Estimated by a model fitted to DFT

According to ML-predicted r²SCAN+rVV10, Fm-3m Ir2P(110) on Pm-3m CuAu3(111) has a work of separation of 2.7 J/m².
According to ML-predicted r²SCAN+rVV10, InI(010) with a Mo5Si3(100) overlayer (remark: this method failed a lab check: work of separation) has a work of separation of 1.48 J/m².
At the ML-predicted r²SCAN+rVV10 level, KAgO(101) with a Ta5Si3(101) overlayer (remark: this method failed a lab check: work of separation) shows a work of separation of 2.04 J/m².
At the ML-predicted r²SCAN+rVV10 level, NiAl(110) with a FeNi(001) overlayer shows a work of separation of 3.68 J/m².
According to ML-predicted r²SCAN+rVV10, MoC(10-10) with a Co2MnGe(110) overlayer has a work of separation of 4.33 J/m².
According to ML-predicted r²SCAN+rVV10, P21/m NbSe3(10-1) on Fm-3m LaH2(111) has a work of separation of 1.56 J/m².
According to ML-predicted r²SCAN+rVV10, hexagonal BN(0001) with a RbTbSe2(0001) overlayer has a work of separation of 0.2 J/m².
According to ML-predicted r²SCAN+rVV10, NbSb2(001) with a ScSb(100) overlayer has a work of separation of 1.59 J/m².